These calculated values have been blurred a little, so none is exact

wurtzite GaN, Sn–Li defect pair (Sn_Ga–Li_Ga) | approximate HSE06 | complex binding energy (Li_Ga^{1-} + Sn_Ga^{1+} -> (Li_Ga–Sn_Ga)^{0}, energy released on pairing) 0.9 eV
diamond cubic Si [Fd-3m], Bi on Si's site next to a vacancy of Si | approximate HSE06 | complex binding energy (Fermi energy at mid-gap, energy released on pairing) 1.82 eV
2H-MoS2 [P63/mmc], N–C defect pair (N_S–C_S) | approximate HSE06 | complex binding energy (neutral defects, energy released on pairing) 0.84 eV
monoclinic Ga2O3, Li–F defect pair (Li_Ga–F_O) | approximate HSE06 | complex binding energy (F_O^{1+} + Li_Ga^{1-} -> (F_O–Li_Ga)^{0}, energy released on pairing) 1.75 eV
monoclinic HfO2, Ti–N defect pair (Ti_Hf–N_O) | approximate HSE06 | complex binding energy (N_O^{2+} + Ti_Hf^{0} -> (N_O–Ti_Hf)^{2+}, energy released on pairing) 0.94 eV
monoclinic ZrO2, Ti–Si defect pair (Ti_Zr–Si_Zr) | approximate HSE06 (remark: some electrons of Si_Zr–Ti_Zr(-2) may be the host's own) | complex binding energy (Si_Zr^{1-} + Ti_Zr^{1-} -> (Si_Zr–Ti_Zr)^{2-}, energy released on pairing) -0.22 eV
4H-SiC [P63mc], O on C's site next to Sc on Si's site | approximate HSE06 | complex binding energy (neutral defects, energy released on pairing) 3.59 eV
cassiterite (SnO2), Zn–N defect pair (Zn_Sn–N_O) | approximate HSE06 | complex binding energy (Fermi energy at the conduction band edge, energy released on pairing) -0.35 eV
diamond-cubic Ge, Bi–Al defect pair (Bi_Ge–Al_Ge) | approximate HSE06 | complex binding energy (Al_Ge^{1-} + Bi_Ge^{1+} -> (Al_Ge–Bi_Ge)^{0}, energy released on pairing) 0.36 eV
zircon (ZrSiO4), vacancy–F defect pair (Vac_Zr–F_O) | approximate HSE06 (remark: v_Zr(-4) may not be converged) | complex binding energy (F_O^{1+} + Vac_Zr^{4-} -> (F_O–Vac_Zr)^{3-}, energy released on pairing) 2.39 eV
wurtzite AlN [P63mc], Ge on Al's site next to interstitial H | approximate HSE06 | complex binding energy (neutral defects, energy released on pairing) 3.12 eV
θ-Al2O3 [C2/m], Si–Mg defect pair (Si_Al–Mg_Al) | approximate HSE06 | complex binding energy (Fermi energy at mid-gap, energy released on pairing) 0.7 eV
rutile GeO2, vacancy–Si defect pair (Vac_O–Si_Ge) | approximate HSE06 | complex binding energy (Si_Ge^{0} + Vac_O^{2+} -> (Si_Ge–Vac_O)^{2+}, energy released on pairing) 0.4 eV
α-quartz SiO2, Cu–S defect pair (Cu_i–S_O) | approximate HSE06 | complex binding energy (neutral defects, energy released on pairing) 0.57 eV
c-In2O3, Zn–Si defect pair (Zn_In–Si_In) | approximate HSE06 (remark: the host may rearrange around Si_In–Zn_In(+2); the host may rearrange around Zn_In(+1)) | complex binding energy (Si_In^{1+} + Zn_In^{1+} -> (Si_In–Zn_In)^{2+}, energy released on pairing) 0.31 eV
zinc-blende InP [F-43m], S on P's site next to a vacancy of In | approximate HSE06 (remark: S_P–v_In can rearrange into a lower defect; v_In(0) can rearrange into a lower defect; the host may rearrange around v_In(0); v_In can rearrange into a lower defect) | complex binding energy (neutral defects, energy released on pairing) 1.33 eV
zinc-blende AlAs [F-43m], C on As's site next to C on As's site | approximate HSE06 | complex binding energy (neutral defects, energy released on pairing) -0.75 eV
HfZrO4 [Pc], La on Hf's site next to W on Hf's site, an ordered alloy | approximate HSE06 | complex binding energy (La_Hf^{1-} + W_Hf^{0} -> (La_Hf–W_Hf)^{1-}, energy released on pairing) -0.14 eV
sinoite (Si2N2O), B–B defect pair (B_Si–B_Si) | approximate HSE06 (remark: the host may rearrange around B_Si–B_Si(+1)) | complex binding energy (Fermi energy at the valence band edge, energy released on pairing) 2.05 eV
zinc blende GaAs, H–Zn defect pair (H_i–Zn_Ga) | approximate HSE06 | complex binding energy (Fermi energy at the valence band edge, energy released on pairing) 0.54 eV
2H-WSe2, vacancy–Nb defect pair (Vac_W–Nb_W) | approximate HSE06 | complex binding energy (neutral defects, energy released on pairing) 0.19 eV